Machine-learning estimates, not calculations

At the surrogate HSE06 level, the Cd_Hf-W_Hf pair in monoclinic HfO2 (remark: shallow levels aren't counted) shows a E(+1/0) − E_VBM of 0.72 eV.